Compound; Method; Remark; Mass density [g/cm3]
amorphous Ag57Y43 oxide; ML-r²SCAN+rVV10; a learned potential made the glass; 6.45
a-TaYOxNy (Ta:Y = 78:22, O:N = 90:10); ML-r²SCAN+rVV10; a learned potential made the glass; 7.58
a-LaAlOxNy (La:Al = 58:42, O:N = 68:32); ML-r²SCAN+rVV10; a learned potential made the glass; 5.28
a-Ti0.17Al0.05B0.14N0.64; ML-r2SCAN; a learned potential made the glass; 3.51
amorphous Nb48Ta35Y17 oxide; ML-r²SCAN+rVV10; a learned potential made the glass; 5.69
a-AlSiOxNy (Al:Si = 93:7, O:N = 89:11); ML-r²SCAN+rVV10; a learned potential made the glass; 3.12
amorphous Al70Sb11In11Sn8 oxide; ML-r²SCAN+rVV10; a learned potential made the glass; 4.45
amorphous In44Ga29Al27 oxide; ML-r²SCAN+rVV10; a learned potential made the glass; 5.50
amorphous Ti66Hf22Sn12 oxide; ML-r²SCAN+rVV10; a learned potential made the glass; 5.60
W0.69Zn0.31 amorphous alloy; ML-r2SCAN; a learned potential made the glass; 15.77
a-SiAlBOxNy (Si:Al:B = 61:23:16, O:N = 61:39); ML-r²SCAN+rVV10; a learned potential made the glass; 2.64
a-Zn0.41Ga0.35Al0.24O1.295; ML-r²SCAN+rVV10; a learned potential made the glass; 4.74